Calculated results with some random noise added

When Si substituting for C next to substitutional Sn on the C sublattice in diamond is calculated with approximate HSE06, the binding energy of the neutral pair is -3.42 eV.
When a single Ti atom replacing Al paired with a single Si atom replacing Al at nearest-neighbour distance in alpha-Al2O3 (space group R-3c) is calculated with approximate HSE06, the binding energy, neutral complex from neutral partners is 1.75 eV.
We ran approximate HSE06 on a N_O substitution in hexagonal La2O3 (remark: the host may rearrange around N_O(+2)) and found that its thermodynamic charge transition level (+2/0) from the valence band is 1.51 eV.
When N on O's site next to a vacancy of O in alpha-quartz GeO2 (space group P3121) is calculated with approximate HSE06 (remark: N_O–v_O(-1) has rearranged away from the named sites), the complex binding energy, N_O(-1) + v_O(0) → N_O–v_O(-1) is 0.56 eV.
When the Hf_Si-F_i complex in alpha-quartz SiO2 (space group P3221) is calculated with approximate HSE06 (remark: Hf_Si–F_i(+1) can rearrange into a lower defect; the host may rearrange around Hf_Si–F_i(0); Hf_Si–F_i can rearrange into a lower defect; the host may rearrange around Hf_Si–F_i(+1)), the +1/0 level below the conduction band minimum is 7.09 eV.
When As on N's site in wurtzite GaN is calculated with approximate HSE06, the distance of the +1/0 level below the conduction band is 2.35 eV.
We ran approximate HSE06 on beryllium on the boron site next to a missing nitrogen atom in hexagonal BN and found that its neutral-state association energy is 5.72 eV.
We ran approximate r2SCAN on Si on the Ru site paired with a Ru vacancy in Ru (space group P63/mmc) (hcp) and found that its migration energy (in all three dimensions) is 1.94 eV.
We ran approximate HSE06 on the Ni_i defect next to one Bi atom in place of a host Si atom in silicon and found that its neutral-state association energy is -0.26 eV.
When Na_int carrying total charge +1 in SiGe (ordered zinc-blende) is calculated with approximate r2SCAN, the activation energy for migration (in all three dimensions) is 0.71 eV.
We ran approximate r2SCAN on Ga(Sn) diffusing via V(Sn) carrying total charge -5 in rutile SnO2 (remark: r2SCAN's barrier changed by -0.32 eV from the smaller supercell to the larger, so it may not be converged in the cell's size; The guest and the vacancy have formal charges of one sign, so they may repel, and be kept together only by the definition) and found that its activation energy for migration (along [0 0 1]) is 1.45 eV.
We ran approximate HSE06 on substitutional F on the O site paired with La at a site normally held by Zr at nearest-neighbour distance in Hf0.5Zr0.5O2 in hafnia's polar orthorhombic form, with Hf and Zr in alternate (001) planes and found that its charge-neutral pair binding energy is 4.93 eV.